# Properties predicted by machine learning for materials that may not exist

Within ML-r²SCAN+rVV10, F-43m InP(100) on Fdd2 Ba3P4(110) is found to have an interface dipole of 1.7 eV.

Within ML-r²SCAN+rVV10, P63/mmc Sc2O2S(0001) on Fm-3m Ba2MgWO6(111) is found to have an interface dipole of 1.8 eV.

Within ML-r²SCAN+rVV10, monoclinic Ba$_3$As$_{14}$(010) with a polar orthorhombic ZrO$_2$(100) overlayer is found to have an interface dipole of 0.1 eV.

P6/mmm LaZn5(10-10) on Imma Zn2SnO4(010) [spinel (110)] was studied in ML-r²SCAN+rVV10, where its interface dipole equals -0.9 eV.

Within ML-r²SCAN+rVV10, cubic ZrO$_2$(111) with a hexagonal BeO(10$\bar{1}$0) overlayer is found to have an interface dipole of 0.4 eV.

Within ML-r²SCAN+rVV10, triclinic In$_4$Sn$_3$O$_{12}$(001) with a tetragonal Sn(110) overlayer is found to have an interface dipole of -0.5 eV.

Within ML-r²SCAN+rVV10, Pmc21 ScAlN2(100) [wurtzite (11-20)] on P-43n Ag3PO4(100) is found to have an interface dipole of -0.9 eV.

tetragonal Sr$_3$Ti$_2$O$_7$(001) with a tetragonal AcOBr(001) overlayer was studied in ML-r²SCAN+rVV10, where its interface dipole equals 0.1 eV.

Within ML-r²SCAN+rVV10, tetragonal Bi$_2$O$_2$Te(101) with a cubic pyrochlore Ca$_2$Ta$_2$O$_7$(110) overlayer is found to have an interface dipole of 0.2 eV.

Within ML-r²SCAN+rVV10, cubic CdTe(110) with a tetragonal Sr$_4$P$_2$O(001) overlayer is found to have an interface dipole of -1.6 eV.

rhombohedral GeSb$_2$Te$_4$(0001) with a matlockite-type BaHBr(101) overlayer was studied in ML-r²SCAN+rVV10, where its interface dipole equals 0.2 eV.

cubic AlAs(110) with a hexagonal Pt$_2$B(0001) overlayer was studied in ML-r²SCAN+rVV10, where its interface dipole equals 0.8 eV.

orthorhombic KAs(001) with a cubic SiC$_2$N$_4$(100) overlayer was studied in ML-r²SCAN+rVV10, where its interface dipole equals 3.5 eV.

Within ML-r²SCAN+rVV10, orthorhombic OsP$_2$(101) with a tetragonal Ba$_2$SnO$_4$(001) overlayer is found to have an interface dipole of -3.1 eV.

Within ML-r²SCAN+rVV10, monoclinic BiO$_2$(100) with a rhombohedral PdCoO$_2$(01$\bar{1}$2) overlayer is found to have an interface dipole of 0.6 eV.

Within ML-r²SCAN+rVV10, cubic MgSe(100) with a cubic Co$_2$MnSi(110) overlayer, lattice match 2 is found to have an interface dipole of 1.5 eV.

Within ML-r²SCAN+rVV10, rhombohedral MoS$_2$(0001) with a cubic Li$_2$Te(111) overlayer is found to have an interface dipole of -0.4 eV.

Within ML-r²SCAN+rVV10, tetragonal SrWO$_4$(101) with a trigonal MgI$_2$(0001) overlayer is found to have an interface dipole of 0.0 eV.

orthorhombic P$_2$O$_5$(100) with a cubic Cu$_3$VS$_4$(100) overlayer was studied in ML-r²SCAN+rVV10, where its interface dipole equals 0.3 eV.

Pm-3m HoRh(110) on P63mc CdSe(10-10) was studied in ML-r²SCAN+rVV10, where its interface dipole equals -0.7 eV.

cubic LiCl(100) with an orthorhombic Ca$_3$VN$_3$(001) overlayer was studied in ML-r²SCAN+rVV10, where its interface dipole equals -0.1 eV.

half-Heusler NbFeSb(110) with a rhombohedral MgPSe$_3$(0001) overlayer was studied in ML-r²SCAN+rVV10, where its interface dipole equals 0.8 eV.

Within ML-r²SCAN+rVV10, rhombohedral Ga$_2$O$_3$(01$\bar{1}$2) with a scheelite-type CaWO$_4$(001) overlayer is found to have an interface dipole of -0.2 eV.

Within ML-r²SCAN+rVV10, P63/mmc WSe2(0001) on Pnma SrGd2O4(100) is found to have an interface dipole of 0.4 eV.